Surrogate-model predictions

When an Ac(111) (Fm-3m)/KO(111) (Cmce) junction is calculated with estimated r2SCAN+rVV10 (remark: this method failed a lab check: work of separation), the ideal work of separation (W_sep) is 0.4 J/m².

We ran estimated r2SCAN+rVV10 on Fm-3m Ag(110) on P42/mnm CrO2(101) and found that its ideal work of separation (W_sep) is 1.6 J/m².